Machine-learning estimates, not calculations

monoclinic hafnium oxide, (Fe(Hf) + Mg(Hf)) complex / estimated HSE06 / pairing energy for Fe(Hf)[0] + Mg(Hf)[0] ⇌ (Fe(Hf)–Mg(Hf))[0] (positive if bound) 0.7 eV
ordered ferroelectric HZO, yttrium hopping between interstitial positions, q = +3 / surrogate HSE06 / migration barrier 2.37 eV
C (carbon) (Fd-3m), (Ga(C) + V(C)) complex / surrogate HSE06 / pairing energy for neutral pair from neutral constituents (positive if bound) 7.66 eV
monoclinic zirconia (P21/c), (Be(Zr) + Sn(Zr)) complex / estimated HSE06 (remark: shallow levels aren't counted) / (0/2−) defect level above the top of the valence band 1.49 eV